# Output of a DFT surrogate for real and hypothetical materials (not first-principles results)

When ordered Sr0.25Ca0.75As1.5P0.5Pd5 (C2/m, No. 12) is calculated with ML-DFT (r2SCAN), the shear modulus G is 34.1 GPa.
When KAlP2S7 (C2/m) is calculated with ML-hybrid DFT (HSE06), the predicted E_gap is 3.39 eV.